ML estimates for materials that may not exist.

We ran ML-r2SCAN+rVV10 on tungsten trioxide (001) on sodium phosphide (0001) (remark: this method failed a lab check) and found that its work of separation is 0.99 J/m².
We ran ML-r2SCAN+rVV10 on scandium vanadate (100) on Nb2Se9(010) (remark: this method failed a lab check) and found that its work of separation is 0.41 J/m².